Machine-learning estimates for materials that may not exist (not first-principles results).

Within ML-r²SCAN+rVV10, Bi2Se3 monolayer/CuZn(110) is found to have an unrelaxed work of separation W_sep of 1.03 J/m².

Within ML-r²SCAN+rVV10, PtS2 monolayer/Fe(110) is found to have an unrelaxed work of separation W_sep of 2.03 J/m².

Within ML-r²SCAN+rVV10, Bi2Te3 monolayer/PdTe2 is found to have an unrelaxed work of separation W_sep of 0.30 J/m².

Within ML-r²SCAN+rVV10, monolayer WS2 on TaC(100) is found to have an unrelaxed work of separation W_sep of 0.65 J/m².